Output of a DFT surrogate for materials that may not exist (not calculations).

ML-RPBE run on RbErTe2 (rubidium erbium telluride) [P-42_1m], (110) face finished: ΔE_C (RPBE) = 4.73 eV
ML-r2SCAN+rVV10 with HSE06 band edges run on orthorhombic potassium niobate (010) covered by cubic indium antimonide (110) finished: Ev(film) - Ev(substrate) = 3.20 eV